# Predictions of a model fitted to DFT for materials that may not exist

When hexagonal ThIrCo [P$\bar{6}$2m] is calculated with ML-r2SCAN, the second-order elastic constant C$_{11}$ is 209 GPa.